Throughout this document, values are a machine-learned model's estimates of what the named functional would produce, not calculations or measurements. Some random noise has been added.

The interstitial trapping energy that estimated HSE06 assigns to a vacancy decorated with four Sn on adjacent substitutional sites in Ge after capturing an interstitial vanadium atom (remark: all defects neutral) is 1.9 eV.
Q: What is the estimated r2SCAN bulk-to-interface segregation energy for the Te-on-Ge substitution at the interface between V (bcc) and Ge(001) (remark: an idealized interface)? A: -2.42 eV.
If estimated r2SCAN is used for the amorphous Y0.8Al0.2O1.5/Si(001) heterointerface hosting interstitial W (remark: an idealized interface; a learned potential made the glass), the resulting interface segregation energy (lowest-energy interface site minus semiconductor bulk site) is about 0.3 eV.
With exchange and correlation described by estimated HSE06, the pair binding energy (neutral charge states, negative if unbound) for Na occupying one B site as a nearest neighbour of the Ti-on-B substitution in zinc-blende BAs is about 2.0 eV.
This section concerns the TiN(001)/SiO2(0001) (quartz structure) junction incorporating Cl at an areal density of 9.7 nm^-2 (remark: not checked against measurements), whose work of separation in estimated r2SCAN is 0.0 J/m².
